Surrogate-model predictions for known or invented materials.

We ran ML-r2SCAN on Hf2TaO5N (I-42m, no. 121) and found that its average linear thermal expansion coefficient at 300 K is 5.1 10⁻⁶/K.

When TiNi4Ga (C2/m, no. 12) is calculated with ML-r2SCAN, quasi-harmonic to first order, the mean linear thermal expansion coefficient at 300 K from r2SCAN is 11.3 10⁻⁶/K.

We ran ML-r2SCAN, quasi-harmonic to first order on LaNb7N12 (Pm, no. 6) and found that its mean linear thermal expansion coefficient at 300 K from r2SCAN is 7.4 10⁻⁶/K.

We ran ML-r2SCAN on SrWO4 (strontium tungstate) (I4_1/a, no. 88) and found that its average linear thermal expansion coefficient at 300 K is 11.8 10⁻⁶/K.

When MnSnO4 (Cmmm, no. 65) is calculated with ML-r2SCAN, quasi-harmonic to first order, the mean linear thermal expansion coefficient at 300 K from r2SCAN is 4.5 10⁻⁶/K.

When Pr3AcO6 (Ia-3, no. 206) is calculated with ML-r2SCAN, the average linear thermal expansion coefficient at 300 K is 7.1 10⁻⁶/K.

We ran ML-r2SCAN, quasi-harmonic to first order on Sn2Ge (Fd-3m, no. 227) and found that its mean linear thermal expansion coefficient at 300 K from r2SCAN is 6.0 10⁻⁶/K.

We ran ML-r2SCAN on Y2ZnSe (Cmcm, no. 63) and found that its average linear thermal expansion coefficient at 300 K is 12.8 10⁻⁶/K.

When Sc11Se2S8 (Immm, no. 71) is calculated with ML-r2SCAN+rVV10, quasi-harmonic to first order, the mean linear thermal expansion coefficient at 300 K from r2SCAN is 12.4 10⁻⁶/K.

When Co21Ga2O6 (Fm-3m, no. 225) is calculated with ML-r2SCAN, the average linear thermal expansion coefficient at 300 K is 12.3 10⁻⁶/K.

We ran ML-r2SCAN, quasi-harmonic to first order on Fe3Ru2 (R-3m, no. 166) and found that its mean linear thermal expansion coefficient at 300 K from r2SCAN is 9.0 10⁻⁶/K.

When NaCuThTe3 (Cmcm, no. 63) is calculated with ML-r2SCAN+rVV10, the average linear thermal expansion coefficient at 300 K is 19.6 10⁻⁶/K.

When MoRu3 (P-6m2) is calculated with ML-r2SCAN, the average linear thermal expansion coefficient at 300 K is 7.0 10⁻⁶/K.

When Ga3Pt2Rh (P-4m2, no. 115) is calculated with ML-r2SCAN, the average linear thermal expansion coefficient at 300 K is 11.4 10⁻⁶/K.

When Hf3B5Bi (P-6m2) is calculated with ML-r2SCAN, the average linear thermal expansion coefficient at 300 K is 7.8 10⁻⁶/K.

When BaHoAgTe3 (Cmcm) is calculated with ML-r2SCAN+rVV10, the average linear thermal expansion coefficient at 300 K is 15.3 10⁻⁶/K.